Machine-learning estimates, not calculations

With ML-predicted r2SCAN+rVV10, we obtain for the Zr3Te (110)/hexagonal Co (0001) interface a W_sep of 4.1 J/m2. Calculations on the TiSi2 (010) (Cmcm)/Ti5Te4 (110) interface with ML-predicted r2SCAN+rVV10 yield a W_sep of 1.76 J/m2. Calculations on the Rh (111)–tugarinovite-structured MoO2 (010) interface with ML-predicted r2SCAN+rVV10 (remark: this method has passed no lab check, and failed one on pairs that react) yield a W_sep of 1.96 J/m2. With ML-predicted r2SCAN+rVV10, we obtain for the LaSe (100)/NiB (010) interface a W_sep of 2.02 J/m2. With ML-predicted r2SCAN+rVV10, we obtain for the Al (111)/TiC (100) interface a W_sep of 2.09 J/m2. Calculations on the HgCdTe2 (001) [zincblende (100)]/Y6WO12 (01-12) interface with ML-predicted r2SCAN+rVV10 yield a W_sep of 0.59 J/m2. Calculations on the Co (0001)–MoN-terminated δ-MoN-structured MoN (11−20) interface with ML-predicted r2SCAN+rVV10 (remark: this method has passed no lab check, and failed one on pairs that react) yield a W_sep of 3.54 J/m2. Calculations on I4/mcm SrS2(112) on Ibam SiSe2(110) with ML-predicted r2SCAN+rVV10 yield a W_sep of 0.34 J/m2.